## BaGeO₃ (space group No. 140), substitutional Pt on the Ge site
ML-r²SCAN with HSE06 band edges results
remark: further charges may be stable
acceptor ionization energy (0/−1): 2.78 eV

## Ca₃Ta₂Si₂N₈ (space group No. 29), temperature: 300
ML-r²SCAN results
isotropic average of the lattice thermal conductivity tensor at 300 K without isotopic disorder (phonon Boltzmann equation, r2SCAN meta-GGA): 1.73 W/(m K)

## zirconium dodecaboride contact on silicon (111), with Te segregation
ML-r²SCAN with HSE06 band edges results
remark: this method failed a lab check
electron barrier height: 0.20 eV

## Ga₁₁As₁₅Se₂₁S₅₃ glass
ML-HSE results
remark: a learned potential made the glass
predicted bandgap without tail states: 2.16 eV

## ZrMn₂ (111) surface (space group No. 227)
ML-r²SCAN results
specific surface energy: 2.11 J m⁻²

## 70.2ZnO-25.1SnO₂-4.7Al₂O₃ glass (mol%)
ML-r²SCAN results
remark: a learned potential made the glass
low-frequency dielectric constant: 13.4

## Na₄Gd₃DyO₈ (space group No. 141)
ML-HSE results
ε∞: 3.37

## Y₅Ir₂Ag₂ (021) surface (space group No. 64)
ML-r²SCAN results
specific surface energy: 1.09 J m⁻²

## TbCo₄B (112̄3) surface (space group No. 191)
ML-r²SCAN results
specific surface energy: 2.28 J m⁻²

## ZrSnGe₂Se₆ (112̄2) surface (space group No. 149)
ML-r²SCAN+rVV10 results
ionization potential (IP): 5.39 eV

## gallium antimonide–a-Y₀.₆Ta₀.₄O₁.₉ interface
ML-r²SCAN with hybrid band edges results
remark: a learned potential made the glass; this method failed a lab check
CBO (insulator relative to the semiconductor): 1.97 eV

## amorphous As15In85
ML-r²SCAN+rVV10 results
remark: a learned potential made the glass
tensile modulus: 40.1 GPa

## Rb₃Tl₂InI₆ (space group No. 12)
ML-r²SCAN+rVV10 results
electron band mass: 0.52 m0

## 1L-ZrSe₂ supported on tantalum (110)
ML-r²SCAN+rVV10 results
unrelaxed work of separation W_sep: 2.31 J m⁻²

## Ga₁₉Si₁₂Te₁₇S₅₂ glass
an ML model of a learned potential results
mass density ρm: 3.20 g/cm^3

## Rh₃₆GaSi₁₇Ti₁₈ (101̄0) surface (space group No. 187)
ML-r²SCAN results
specific surface energy: 2.15 J m⁻²